## La$_{2}$MnV$_{2}$Ni$_{2}$O$_{12}$ (No. 146)
ML-r2SCAN+U and HSE06 results
size of hydrostatic d: 4.6 pC/N

## Mg$_{2}$SiO$_{4}$ (No. 62), point defect Li$_{Mg}$
ML-r2SCAN, against HSE06's band edges results
defect's deepest level, from the nearer band edge: 1.8 eV

## Ba$_{4}$Ga$_{2}$Te$_{2}$S$_{5}$ (No. 127), T = 300 K
ML-r2SCAN+rVV10 results
four phonon percent of heat carrying phonons scattering: 5.3

## Pnma SnSe(100) on F-43m ScAuSn(110)
ML-r2SCAN+rVV10 results
shortest distance across: 2.7 Å

## ThMg$_{35}$Ir$_{5}$Pt$_{7}$ (No. 88)
ML-DFT-r2SCAN results
states at Fermi level with spin-orbit coupling: 0.39 per eV per atom

## C$_{14}$F$_{19}$NO (No. 7)
ML-DFT-r2SCAN results
r2SCAN gap without the coupling: 4.4 eV

## BaGaSn$_{3}$ (No. 107)
ML-DFT-r2SCAN results
interband ε2 (1 eV): 18

## Cs$_{2}$Te (No. 194)
ML-r2SCAN+rVV10 shifted to the HSE06 gap results
refractive index at long wavelengths: 2.1

## TlPaF$_{6}$ (No. 166)
ML-DFT-r2SCAN results
electron mass (in the ab plane): 34 m_e

## NH4GeH2NS2 (Pca21)
ML-r2SCAN+rVV10 results
elastic constant (C33): 33 GPa

## Na$_{3}$Ag$_{9}$Bi$_{4}$Te$_{12}$ (No. 161)
ML-r2SCAN+rVV10 results
electron mass (in the ab plane): 0.5 m_e

## NaPO3 (P-1)
ML-DFT-r2SCAN results
Poisson ratio: 0.26

## RbSrTaO$_{4}$ (No. 11)
ML-r2SCAN + SOC results
valence spin splitting coefficient α: 0.000 eV Å

## Y$_{12}$Ag$_{6}$Mn (No. 160)
ML-DFT-r2SCAN results
interband ε2 (1.25 eV): 28

## Ga(010) on CaF2(111) (fluorite structure)
ML-r2SCAN+rVV10 results
spacing: 2.4 Å

## Ta$_{2}$Ti$_{8}$Co$_{4}$O$_{31}$ (No. 115)
ML-r2SCAN+U shifted to the HSE06 gap results
efficiency of an ideal solar cell 0.5 μm thick by direct absorption: 23 %

## TiMnN (No. 189)
ML-DFT-r2SCAN results
density: 6.2 g/cm³

## Ag$_{8}$Pt$_{4}$O$_{3}$N (No. 139)
ML-DFT-r2SCAN results
sunlight absorbed by an opaque piece: 56 %

## SiGaICl$_{3}$ (No. 1)
ML-r2SCAN+rVV10 shifted to the HSE06 gap results
refractive index at 589 nm: 2.0

## Cs$_{3}$Bi$_{3}$HfS$_{8}$ (No. 166)
ML-r2SCAN+rVV10 results
distance to the next valence band: 0.01 eV

## BeSi$_{6}$Ir$_{2}$Ru$_{4}$ (No. 65)
ML-DFT-r2SCAN results
reflectance (650 nm): 41 %

## Cs2TeCl6 (Fm-3m)
ML-r2SCAN+rVV10 results
minimum lattice thermal conductivity: 0.33 W/(m K)

## CrNi$_{4}$As$_{2}$ (No. 36)
ML-DFT-r2SCAN results
interband ε2 (0.5 eV): 69

## Tl$_{2}$Se$_{2}$O$_{7}$ (No. 2)
ML-DFT-r2SCAN results
strongest infrared line: 854 cm-1